Machine-learning estimates, not calculations

| crystal | functional | remark | work of separation per unit area [J m⁻²] |
|---|---|---|---|
| Mo(110) [Im-3m] grown on CoSi2(110) [Fm-3m] | ML-predicted r²SCAN+rVV10 | - | 4.78 |
| Pm-3n Mo3Ge(110) on R-3m KErS2(0001) | ML-predicted r²SCAN+rVV10 | this method failed a lab check: work of separation | 0.5 |
| Ru(0001) [P63/mmc] grown on PdCu3(110) [Pm-3m] | ML-predicted r²SCAN+rVV10 | - | 3.71 |
| Ru(10-11) [P63/mmc] grown on Fe(111) [Im-3m] | ML-predicted r²SCAN+rVV10 | - | 4.54 |
| ScRh3(111) [Pm-3m] grown on Bi2Se3(0001) [R-3m] | ML-predicted r²SCAN+rVV10 | this method failed a lab check: work of separation | 1.6 |
| Y5Ge3(0001) [P63/mcm] grown on VTc(111) [Pm-3m] | ML-predicted r²SCAN+rVV10 | - | 3.27 |
| Fd-3m NdPt2(110) on I-42d CuGaSe2(110) | ML-predicted r²SCAN+rVV10 | this method failed a lab check: work of separation | 1.81 |
| BeSe(110) [F-43m] grown on LaP(100) [Fm-3m] | ML-predicted r²SCAN+rVV10 | - | 0.44 |
| GeAsSe(001) [Pnna] grown on InF3(10-14) [R-3c] | ML-predicted r²SCAN+rVV10 | - | 0.37 |
| MoO2(101) [P42/mnm] grown on TbZn(111) [Pm-3m] | ML-predicted r²SCAN+rVV10 | - | 3.72 |
| InPO4(112) [Cmcm] grown on KCl(100) [Fm-3m] | ML-predicted r²SCAN+rVV10 | - | 0.42 |
| Fm-3m Mg2Si(110) on R-3m RbHoSe2(10-14) | ML-predicted r²SCAN+rVV10 | - | 0.79 |